Surrogate-model predictions

Calculations on Fm-3m Rh(110) on R-3c LaCuO3(11-20) with ML-estimated r2SCAN+rVV10 yield an ideal work of separation of 3.06 J/m2.
With ML-estimated r2SCAN+rVV10, we obtain for cubic Pd3Sn(100)/hexagonal KSnAs(10-10) (remark: this method failed a lab check: work of separation) an ideal work of separation of 1.92 J/m2.